{"formula": "orthorhombic PuTlCsS3", "sg": "Cmcm", "xc": "ML-r2SCAN+rVV10", "hole eff. mass [m₀]": 1.50}
{"formula": "cubic tetracalcium trialuminate (Ca4Al6O13)", "sg": "I-43m", "case": "Si incorporated on the Al sublattice (Si_Al)", "xc": "ML-HSE", "remark": "further charges may be stable", "(+/0) CTL above the VBM [eV]": 5.59}
{"formula": "monoclinic yttrium pentaphosphide (YP5)", "sg": "P21/m", "case": "Se incorporated on the P sublattice (Se_P)", "xc": "ML-r2SCAN with HSE06 band edges", "remark": "further charges may be stable", "(0/-) CTL above the VBM [eV]": 0.78}
{"formula": "orthorhombic Si2GeH6SeO2", "sg": "Pnna", "xc": "ML-r2SCAN+rVV10", "electron band mass [m₀]": 0.97}